monoclinic SnPO₄ (P2₁/c, No. 14) by ML-DFT (r2SCAN) → electronic permittivity by r2SCAN 3.3
monoclinic MnC₄O₅N (C2/c, No. 15) by ML-DFT (r2SCAN) → electronic permittivity by r2SCAN 2.9
triclinic VBiBaO₅ (P-1, No. 2) by ML-DFT (r2SCAN) → electronic permittivity 4.0
monoclinic CeCsTe₂ (Cm, No. 8) by ML-r2SCAN+rVV10 and HSE06 → electronic permittivity 5.3